Estimated by a model fitted to DFT

estimated r2SCAN+rVV10 run on orthorhombic V₃B₄(112) deposited on hexagonal PtSb(101̄1) finished: work of separation = 2.93 J/m²
estimated r2SCAN+rVV10 run on rhombohedral SmSI(0001) deposited on cubic Na₂Se(111) finished: work of separation = 0.29 J/m²